Estimates, from a fitted model

# ML-estimated enthalpy of formation ΔH_f [eV/atom]; ML-estimated Young's modulus [GPa]; ML-estimated atomic volume Ω [Å³]
LiCaP: -1.19 98 19.46
La5Se3: -1.61 72 29.7
SN3: 0.68 16.9 14.93
V3N2: -1.04 365 9.90
MgIn2: -0.13 31.1 23.8
ReRh2.55Mn0.45: -0.16 378 13.88
YGa4Te13: -0.47 42.9 31.6
Tm3Al: -0.29 78 26.1